crystalline W3Rh/amorphous Al2O3 interface | ML-r²SCAN (remark: a learned potential made the glass) | unrelaxed work of adhesion 2.5 J/m^2
CuRh/amorphous Al2O3 interface | ML-r²SCAN (remark: a learned potential made the glass) | unrelaxed work of adhesion 1.3 J/m^2
crystalline Hf3WC4 on amorphous HfSiO4 with 4.5 O/nm² between them | ML-r²SCAN (remark: a learned potential made the glass) | unrelaxed work of adhesion 2.2 J/m^2
FeRu/amorphous Al2O3 interface, interfacial oxygen 4.5 nm⁻² | ML-r²SCAN (remark: a learned potential made the glass) | unrelaxed work of adhesion 1.8 J/m^2
Nb3Cd/amorphous HfSiO4 interface | ML-r²SCAN (remark: a learned potential made the glass) | unrelaxed work of adhesion 0.9 J/m^2
La3Lu/amorphous HfO2 interface | ML-r²SCAN (remark: a learned potential made the glass) | unrelaxed work of adhesion 3.4 J/m^2
MnTa/amorphous ZrO2 interface, interfacial oxygen 4.5 nm⁻² | ML-r²SCAN (remark: a learned potential made the glass) | unrelaxed work of adhesion 3.5 J/m^2
Zr3Y/amorphous Al2O3 interface | ML-r²SCAN (remark: a learned potential made the glass) | unrelaxed work of adhesion 3.6 J/m^2
Al3Hf/amorphous HfSiO4 interface | ML-r²SCAN (remark: a learned potential made the glass) | unrelaxed work of adhesion 1.2 J/m^2
Zr3Mo/amorphous HfO2 interface | ML-r²SCAN (remark: a learned potential made the glass) | unrelaxed work of adhesion 3.5 J/m^2
largely disordered Au3W on amorphous HfSiO4 with 4.5 O/nm² between them | ML-r²SCAN (remark: a learned potential made the glass) | unrelaxed work of adhesion 1.6 J/m^2
IrTc/amorphous HfSiO4 interface | ML-r²SCAN (remark: a learned potential made the glass) | unrelaxed work of adhesion 1.3 J/m^2
crystalline NiW/amorphous ZrO2 interface | ML-r²SCAN (remark: a learned potential made the glass) | unrelaxed work of adhesion 3.1 J/m^2
Cr3Rh/amorphous ZrO2 interface | ML-r²SCAN (remark: a learned potential made the glass) | unrelaxed work of adhesion 2.9 J/m^2
crystalline CaW on amorphous HfO2 with 2 O/nm² between them | ML-r²SCAN (remark: a learned potential made the glass) | unrelaxed work of adhesion 3.2 J/m^2
crystalline Cr3Be/amorphous HfSiO4 interface, interfacial oxygen 2 nm⁻² | ML-r²SCAN (remark: a learned potential made the glass) | unrelaxed work of adhesion 1.9 J/m^2
NbSn/amorphous HfO2 interface | ML-r²SCAN (remark: a learned potential made the glass) | unrelaxed work of adhesion 0.6 J/m^2
crystalline Nb3MoC4/amorphous Al2O3 interface | ML-r²SCAN (remark: a learned potential made the glass) | unrelaxed work of adhesion 1.1 J/m^2
crystalline Mo3Ni/amorphous HfO2 interface, interfacial oxygen 4.5 nm⁻² | ML-r²SCAN (remark: a learned potential made the glass) | unrelaxed work of adhesion 2.8 J/m^2
Ta3Zr/amorphous HfO2 interface, interfacial oxygen 7 nm⁻² | ML-r²SCAN (remark: a learned potential made the glass) | unrelaxed work of adhesion 3.0 J/m^2
CaSi/amorphous ZrO2 interface | ML-r²SCAN (remark: a learned potential made the glass) | unrelaxed work of adhesion 2.6 J/m^2
crystalline LuZrN2/amorphous HfSiO4 interface, interfacial oxygen 7 nm⁻² | ML-r²SCAN (remark: a learned potential made the glass) | unrelaxed work of adhesion 2.8 J/m^2
crystalline V3WN4 on amorphous ZrO2 with 2 O/nm² between them | ML-r²SCAN (remark: a learned potential made the glass) | unrelaxed work of adhesion 3.2 J/m^2
crystalline Rh3Pt/amorphous HfO2 interface | ML-r²SCAN (remark: a learned potential made the glass) | unrelaxed work of adhesion 1.3 J/m^2